Neural-network predictions for real and hypothetical materials (not simulated directly)

Calculations on In0.5Al0.0625Ga0.4375As/In0.0625Al0.5625Ga0.375As0.375Sb0.625 on InP(001) with ML-HSE06 with spin–orbit coupling (remark: this method failed a lab check) yield an electron barrier from the first layer into the second of 0.96 eV.
With ML-HSE06 with spin–orbit coupling, we obtain for Zn0.5Cd0.5S/GaAs on GaAs(001) (remark: this method failed a lab check) an electron barrier from the first layer into the second of 0.23 eV.
With ML-r2SCAN+rVV10, we obtain for amorphous Ti46Hf29Al25 oxide (remark: a learned potential made the glass) a Young's modulus of 139 GPa.
With ML-r2SCAN+rVV10, we obtain for Ca4P2O(001) (I4/mmm) with a Sc2O3(100) (Ia-3) overlayer (remark: this method failed a lab check) a work of separation of 1.55 J/m².